Surrogate-model predictions

Calculations on a Sb–Sn defect pair (SbSi–SnSi) in sinoite (Si2N2O) with ML-estimated hybrid DFT (HSE06) yield a binding energy for Sb_Si⁻ + Sn_Si²⁻ ⇌ (Sb_Si–Sn_Si)³⁻ (energy cost of separating the pair) of -0.56 eV.